Estimates for ideal, clean interfaces

formula, method, remark, result
ThO2(111)/PtS(110) stack, ML-r²SCAN+rVV10, -, work of separation per unit area 0.75 J m-2
FeCo(110)/CuBSe2(110) stack, ML-r²SCAN+rVV10, this method failed a lab check: work of separation, work of separation per unit area 2.02 J m-2
CoGe(110)/HgIn(10-14) stack, ML-r²SCAN+rVV10, -, work of separation per unit area 2.22 J m-2
P-3m1 Co2AlSi2(0001) on P42/mnm MoO2(100), ML-r²SCAN+rVV10, -, work of separation per unit area 1.53 J m-2
Pnma Nb2C(011) on P63mc MoN(10-10), ML-r²SCAN+rVV10, -, work of separation per unit area 3.36 J m-2
Ti4O5(100)/Co2MnSn(100) stack, ML-r²SCAN+rVV10, -, work of separation per unit area 3.61 J m-2
Au(111) on matlockite-structured LaOBr(001), ML-r²SCAN+rVV10, this method failed a lab check: a work of adhesion's change between two substrates, interface separation energy 0.38 J m-2
Cr2O3(0001)/GeSb2Te4(0001) stack, ML-r²SCAN+rVV10, -, work of separation per unit area 0.53 J m-2
C2/m Ni3Sn4(100) on P6/mmm FeSn(20-21), ML-r²SCAN+rVV10, -, work of separation per unit area 2.37 J m-2
TiIr3(100)/Pd3B(001) stack, ML-r²SCAN+rVV10, -, work of separation per unit area 4.24 J m-2
Sr(001) on rock salt-structured NbC(001), ML-r²SCAN+rVV10, "this method has passed no lab check, and failed one on pairs that react", interface separation energy 1.38 J m-2
Sb(01-15)/ZnSe(100) stack, ML-r²SCAN+rVV10, this method failed a lab check: work of separation, work of separation per unit area 0.38 J m-2